A fitted model's guesses for real and hypothetical materials.

O$_{4}$Y$_{2}$Zn in Fd-3m, #227, at a temperature of 300 K / ML-r²SCAN / lattice thermal conductivity without isotope scattering: 7.7 W/m·K
AlGaK$_{2}$Te$_{4}$ in P2$_{1}$, #4, at a temperature of 300 K / ML-r2SCAN+rVV10 / lattice thermal conductivity without isotope scattering: 0.58 W/m·K
Mg2NbN3 in Cmc21 / ML-r²SCAN / isotopically pure average lattice thermal conductivity at 300 K (r2SCAN, BTE): 35 W/m·K
AuTaO4 in Imma / ML-r²SCAN / isotopically pure average lattice thermal conductivity at 300 K (r2SCAN, BTE): 11.0 W/m·K